{"formula": "Rh4Sn6Co2ScLa3", "sg": "Imm2, #44", "xc": "ML-r²SCAN", "predicted electronic band gap [eV]": 0.00}
{"formula": "Rh3Zn5La3Ca3Sr", "sg": "P3m1, #156", "xc": "ML-r²SCAN", "predicted electronic band gap [eV]": 0.00}
{"formula": "HfPr2S5", "sg": "P3m1, #156", "xc": "ML-r2SCAN+rVV10", "remark": "4f levels left out", "predicted electronic band gap [eV]": 1.13}
{"formula": "Cu24As7TeS31Cl", "sg": "Cm", "xc": "ML-r2SCANh", "predicted electronic band gap [eV]": 0.77}
{"formula": "SnGa4TiO9", "sg": "P-1, #2", "xc": "ML-r2SCAN+U", "predicted electronic band gap [eV]": 2.55}
{"formula": "Zn2Au3Pd3", "sg": "P-62m, #189", "xc": "ML-r²SCAN", "predicted electronic band gap [eV]": 0.00}
{"formula": "Zn3MgBa2Si4", "sg": "P-4m2, #115", "xc": "ML-r²SCAN", "predicted electronic band gap [eV]": 0.00}
{"formula": "PbTiFeO6", "sg": "P-1, #2", "xc": "ML-r2SCAN+U+rVV10", "predicted electronic band gap [eV]": 0.86}
{"formula": "Mn5CuTe8", "sg": "F-43m, #216", "xc": "ML-r2SCAN+rVV10", "predicted electronic band gap [eV]": 0.00}
{"formula": "NiTiTh", "sg": "Cm, #8", "xc": "ML-r²SCAN", "predicted electronic band gap [eV]": 0.00}
{"formula": "Zr7Sn9Ru19W", "sg": "Fm-3m", "xc": "ML-r²SCAN", "predicted electronic band gap [eV]": 0.00}
{"formula": "Rh2NbTi", "sg": "Fm-3m, #225", "xc": "ML-r²SCAN", "predicted electronic band gap [eV]": 0.00}